Estimated by a model fitted to DFT

wurtzite AlN in P63mc, Li on Al's site next to Mn on Al's site by estimated DFT-HSE06 (remark: shallow levels aren't counted) -> E_CBM - E(2-/3-) 1.9 eV